# Estimates from a network trained on simulations for known or invented materials (not simulated directly)

Formula & Space group & Functional & A^U \\
\hline
Ba$_{2}$Sr$_{3}$Ga$_{2}$ & C2/m, #12 & ML-r2SCAN & 1.21 \\
Lu2HfSnS6 & Pm & ML-r²SCAN+rVV10 & 1.09 \\